Estimated by a model fitted to DFT

{"compound": "V6Si5(011) (Ibam)/ZnF2(110) (P4_2/mnm) junction", "method": "estimated r2SCAN+rVV10", "remark": "this method failed a lab check: work of separation", "interfacial work of separation [J/m^2]": 1.31}
{"compound": "Ir(111) on Nb2C(0001)", "method": "estimated r2SCAN+rVV10", "remark": "this method has passed no lab check, and failed one on pairs that react", "interfacial work of separation [J/m^2]": 6.17}